* CaHfNi4Sn2 (space group P-6m2): ML-DFT-r2SCAN visible transmittance T<sub>vis</sub> at a film thickness of 10 nm 36 %